In place of calculations or measurements, all entries below give a machine-learned model's estimate of what the named method would yield. Some random noise has been added.

We consider SiGe, ordered as zinc blende (the real alloy is random) with the V_Ge defect sitting right next to one Ba atom in place of a host Ge atom, for which the surrogate HSE06 complex binding energy (sum of the two neutral formation energies minus that of the neutral pair) is 3.26 eV.
The entry for the nearest-neighbour pair of a single Mn adatom and an extra S atom on the monolayer in monolayer MoS2 records the surrogate HSE06 neutral-pair binding energy (positive when the pair is more stable than its separate neutral parts) as 3.1 eV.
Evaluating the binding energy for monolayer MoSe2 containing Zr substituting for Mo and the Mo monovacancy as nearest neighbours (remark: all defects neutral) with surrogate HSE06 gives 0.7 eV.
The neutral-pair binding energy for As on the O sublattice immediately neighbouring the O monovacancy in θ-Al2O3, according to surrogate HSE06, is about 2.5 eV.
Modelling a film of Ag(111) on fluorite-type NiSi2(111) with F at a dose of 1.4e15 cm^-2 at the interface (remark: this method has passed no lab check, and failed one on pairs that react) with surrogate r2SCAN+rVV10, one finds that the relaxed separation work (lower of the values for leaving the impurity on the film or on the substrate) is 0.71 J/m².
The surrogate HSE06 functional places the pairwise binding energy for the first-neighbour pair formed by a single Au adatom and one Ti atom adsorbed on the sheet in monolayer MoTe2 (remark: all defects neutral) at 1.87 eV.
Here the binding energy (separated minus paired, all defects neutral) for the Ge vacancy directly beside Sr at a site normally held by Si in SiGe, ordered as zinc blende (the real alloy is random) is given by surrogate HSE06 as 2.7 eV.
With exchange and correlation described by surrogate HSE06, the pair stabilization energy (energy saved by combining two neutral defects into a neutral complex) for a complex of a substitutional Co atom and the Nb_i defect at nearest-neighbour separation in silicon is 2.3 eV.
Entry for the nearest-neighbour pair of the Cl_O substitutional defect and the H interstitial in La2O3: surrogate HSE06 pair stabilization energy (energy saved by combining two neutral defects into a neutral complex) = about 0.31 eV.
The surrogate HSE06 binding energy (separated minus paired, all defects neutral) for Si containing a substitutional O atom and an interstitial Zn atom as nearest neighbours is about 2.7 eV.
With exchange and correlation described by surrogate r2SCAN, the dopant segregation energy (positive if the dopant prefers the semiconductor interior to every interface site) for a single Fe interstitial at the interface of C49-TiSi2 on Ge(110) (remark: an idealized interface) is -4.14 eV.
Surrogate HSE06 | a pair of adjacent defects in bulk hexagonal BN comprising a vacancy left by a missing N atom and one Co atom in place of a host B atom | neutral-pair binding energy | 3.8 eV
Surrogate HSE06 | the B4V cluster in Si (Fd-3m) after capturing the Cl interstitial | interstitial detachment energy (cost of moving the added interstitial far from the cluster, all species neutral) | 5.0 eV
If surrogate HSE06 is used for H at an interstitial site bound to a vacancy with three In on neighbouring lattice sites in silicon (remark: all defects neutral), the resulting incremental interstitial binding energy is 2.2 eV.
